All results below come from a machine-learned surrogate that estimates what the named method would give; none is a calculation or measurement. Some random noise has been added.

The pairing energy (neutral defects, energy cost of separating the pair) that ML-predicted HSE assigns to Ba on Mo's site next to interstitial Fe in 2H-MoS2 (P63/mmc) is 1.78 eV.
Density functional theory with ML-predicted r²SCAN puts the separation energy per unit area (after relaxation, impurity kept on the side that minimizes the energy) for tungsten (110) in contact with TaN-terminated tantalum nitride (10-11) (tungsten carbide type) across an interface containing 3.3e14 atoms/cm² of nitrogen (remark: not checked against measurements) at about 2.89 J/m².
The value we adopt for the ML-predicted r²SCAN work of separation (relaxed, with the impurity staying on whichever surface gives the lower energy) of aluminum (111) deposited over fluorine at 12.9 atoms per nm² on Al-terminated aluminium diboride-type aluminum diboride (0001) (remark: not checked against measurements) is 0.5 J/m².
ML-predicted r²SCAN puts the interfacial segregation energy (energy at the preferred interface site, taking the semiconductor interior as zero) for one vanadium atom in an interstitial position located at the silicon (111)/TiPt3 boundary (remark: an idealized interface) at -1.62 eV.
For Ta at an interstitial site complexed with substitutional Sb on the O site in tetragonal SrTiO3 (I4/mcm), the binding energy Eb (positive if bound) for neutral pair from neutral constituents at the ML-predicted HSE level of theory is about 3.5 eV.
